Rb2HfF6(0001) surface (No. 164) | ML-r2SCAN+rVV10 | E_vac − E_VBM: 8.39 eV
GdTaO4(010) surface (No. 15) | ML-r2SCAN+rVV10 | E_vac − E_VBM: 7.73 eV